Estimates, from a fitted model

For each compound: ML-estimated lattice constant c [Å]; ML-estimated bulk modulus [GPa]; ML-estimated Debye temperature [kelvin]
tetragonal yttrium iridium germanide YIrGe$_{3}$ (I4mm) is 10.07, 118, 292
tetragonal hafnium platinum silicide Hf$_{3}$Pt$_{5}$Si$_{2}$ (P4/mbm) is 4.346, 212, 262
BiCuFeO4 (R-3m) is 10.37, 95, 331
Tm2MgGe2 (P4/mbm) is 4.146, 81, 330
hexagonal Ba-Mg-V compound Ba$_{2}$Mg$_{3}$V (P6$_{3}$/mmc) is 10.73, 24.2, 187
hexagonal MnFeSi$_{0.54}$P$_{0.46}$ (P$\bar{6}$2m) is 4.559, 136, 495
Ca2Al2SiSe7 (P-421m) is 6.48, 41.5, 247
hexagonal Zn$_{0.99}$Se$_{0.01}$O (P6$_{3}$mc) is 5.85, 141, 424
hexagonal Co$_{3}$SnC$_{12}$O$_{12}$F (P6$_{3}$) is 9.70, 21.2, 279
LiTbSe2 (R-3m) is 18.28, 42.7, 246
rhombohedral sodium chromium oxide Na$_{2}$Cr$_{2}$O$_{9}$ (R3) is 10.19, 25.0, 294
Na2Sn(HS)6 (R-3) is 10.97, 14.2, 230
tetragonal europium calcium arsenide EuCa$_{2}$As$_{2}$ (I4/mmm) is 10.00, 42.7, 265
rhombohedral Cs$_{2}$NaLi$_{0.06}$Bi$_{0.94}$Mo$_{3}$O$_{12}$ (R3c) is 14.13, 35.7, 235
hexagonal cobalt indium iron oxide Co$_{4}$InFeO$_{7}$ (P6$_{3}$/mmc) is 12.62, 173, 446
hexagonal Ti$_{2}$CTe (P6$_{3}$/mmc) is 12.34, 145, 481
Gd2Pd17 (P63/mmc) is 6.23, 161, 257
hexagonal Li-Gd-In compound LiGd$_{5}$In$_{3}$ (P6$_{3}$/mcm) is 6.53, 48.2, 188
tetragonal calcium nickel antimonide CaNi$_{2}$Sb$_{2}$ (I4/mmm) is 10.70, 79, 253
Rb2SMo3O12 (P63) is 10.29, 33.2, 261
hexagonal Ho-Ni-Zn compound Ho$_{23}$Ni$_{7}$Zn$_{4}$ (P6$_{3}$mc) is 6.46, 55, 198
tetragonal Yb-Ga-Co compound Yb$_{2}$Ga$_{10}$Co$_{3}$ (P4/mbm) is 4.875, 100, 306
hexagonal Sr-Ga-Al compound Sr$_{3}$Ga$_{2}$Al$_{3}$ (P6$_{3}$/mmc) is 12.52, 42.0, 292
hexagonal lead tungsten chloride Pb$_{3}$W$_{2}$Cl$_{9}$ (P6$_{3}$/mmc) is 10.90, 24.9, 134
tetragonal iron cobalt selenide Fe$_{0.82}$Co$_{0.18}$Se (P4/nmm) is 7.02, 34.3, 205
tetragonal Sr$_{3}$PbFe$_{0.5}$In$_{0.5}$O$_{6.76}$ (I4/mmm) is 19.18, 119, 370
tetragonal BIr$_{2}$Mn (P4/mmm) is 3.854, 272, 334
SrSiSeO6 (P312) is 5.72, 113, 519
rhombohedral Ge$_{6}$Zn$_{3}$Pt (R$\bar{3}$m) is 22.65, 91, 289
trigonal Te$_{0.2}$Se$_{0.8}$ (P3$_{2}$21) is 6.19, 16.8, 155
NiAg5 (R3) is 8.55, 116, 246
rhombohedral indium praseodymium oxide InPrO$_{2}$ (R$\bar{3}$m) is 18.99, 82, 271